These calculated values have been blurred a little, so none is exact

approximate HSE06 run on diamond cubic Si (Fd-3m), interstitial H with the Al_Si substitutional defect as its nearest neighbour finished: neutral complex dissociation energy = 2.5 eV
approximate HSE06 run on rhombohedral LaAlO3, nearest-neighbour configuration of a vacant O site and the Si-on-Al substitution finished: binding energy for Si_Al(+1) + v_O(+1) → Si_Al–v_O(+2) = -0.12 eV
approximate HSE06 run on 4H-SiC, arsenic substituting for silicon paired with oxygen at a carbon site finished: energy released by the reaction As_Si(+1) + O_C(0) → As_Si–O_C(+1) = 1.93 eV
approximate HSE06 run on ferroelectric orthorhombic HfO2, nearest-neighbor pair of a Sr_Hf substitution and carbon substituting for oxygen (remark: C_O–Sr_Hf(+5) has rearranged away from the named sites; C_O–Sr_Hf(+5) may not be converged; the host may rearrange around C_O(+6); C_O(+6) may not be converged) finished: binding energy for C_O(+6) + Sr_Hf(-1) → C_O–Sr_Hf(+5) = 1.82 eV
approximate HSE06 run on wurtzite GaN (P63mc), first-neighbour pair formed by a single Ga vacancy and Cd on the Ga sublattice (remark: Cd_Ga–v_Ga(-4) may not be converged; Cd_Ga–v_Ga can rearrange into a lower defect) finished: binding energy (attraction positive) for Cd_Ga(-1) + v_Ga(-3) → Cd_Ga–v_Ga(-4) = -1.18 eV
approximate HSE06 run on anatase TiO2 (I41/amd), nearest-neighbor pair of yttrium substituting for titanium and yttrium in place of one titanium atom finished: reaction energy gain for Y_Ti(-1) + Y_Ti(0) → Y_Ti–Y_Ti(-1) = 0.14 eV
approximate HSE06 run on HfZrO4 (Pc), complex of a Sr_Hf substitution and an O vacancy, an ordered alloy finished: binding energy (positive if they attract) (Sr_Hf(-2) + v_O(+2) → Sr_Hf–v_O(0)) = 1.57 eV
approximate HSE06 run on zinc-blende SiGe, single Ge vacancy immediately neighbouring substitutional B on the Ge site, an ordered alloy (remark: B_Ge–v_Ge(0) can rearrange into a lower defect; v_Ge(0) can rearrange into a lower defect) finished: charge-neutral pair binding energy = 0.46 eV